Machine-learning estimates, not calculations

1. P-3m1 PtTe2(0001) on Pm-3m BaNbO3(110): estimated r2SCAN+rVV10 interfacial work of separation 0.61 J/m²
2. tetragonal copper indium sulfide (110) grown on half-Heusler HoNiSb(110): estimated r2SCAN+rVV10 interfacial work of separation 1.49 J/m²
3. P63/mmc Hf(10-11) on Amm2 BaTiO3(010): estimated r2SCAN+rVV10 (remark: this method failed a lab check: work of separation) interfacial work of separation 2.7 J/m²
4. Fd-3m HfMo2(111) on Fm-3m Cs2GeF6(111): estimated r2SCAN+rVV10 (remark: this method failed a lab check: work of separation) interfacial work of separation 0.92 J/m²
5. tetragonal CuMnAs(001) grown on orthorhombic gadolinium scandate (100): estimated r2SCAN+rVV10 (remark: this method failed a lab check: work of separation) interfacial work of separation 1.49 J/m²
6. AlB2-type ThNi₂(0001) grown on B1 potassium iodide (100): estimated r2SCAN+rVV10 (remark: this method failed a lab check: work of separation) interfacial work of separation 0.51 J/m²
7. tetragonal dimolybdenum nitride (101) grown on hexagonal SrPd₅(101̄0): estimated r2SCAN+rVV10 interfacial work of separation 4.64 J/m²
8. NaCl-type PaAs(100) grown on hexagonal beryllium oxide (112̄0): estimated r2SCAN+rVV10 (remark: this method failed a lab check: work of separation) interfacial work of separation 0.58 J/m²